Learned estimates of DFT results for possibly hypothetical materials:

amorphous As32Ge6Si10Te52 by ML-hybrid DFT (HSE06) (remark: a learned potential made the glass) -> predicted energy gap excluding band tails 1.48 eV
melt-quenched amorphous germanium-silicon (69 at.% Ge and 31 at.% Si) by ML-r2SCAN+D3 (remark: a learned potential made the glass) -> predicted energy gap excluding band tails 1.50 eV
melt-quenched amorphous Sr-doped SiO2 (17 cation % Sr) by ML-DFT (r2SCAN) (remark: a learned potential made the glass) -> predicted band gap including tail states 4.37 eV
melt-quenched amorphous gallium-arsenic-antimony-selenium (34 at.% Ga, 13 at.% As, 9 at.% Sb and 44 at.% Se) by ML-hybrid DFT (HSE06) (remark: a learned potential made the glass) -> predicted energy gap excluding band tails 2.11 eV
amorphous Si67La18Y7Ti8 oxide by ML-hybrid DFT (HSE06) (remark: a learned potential made the glass) -> predicted band gap including tail states 5.05 eV
amorphous Si90La10 oxynitride with 15% N by ML-hybrid DFT (HSE06) (remark: a learned potential made the glass) -> predicted band gap including tail states 4.81 eV
melt-quenched amorphous Mg-Si-Ta-O (cation ratio Mg:Si:Ta = 53:29:18) by ML-DFT (r2SCAN) (remark: a learned potential made the glass) -> predicted band gap including tail states 4.10 eV
amorphous Si78Sc22 oxide by ML-DFT (r2SCAN) (remark: a learned potential made the glass) -> predicted band gap including tail states 4.43 eV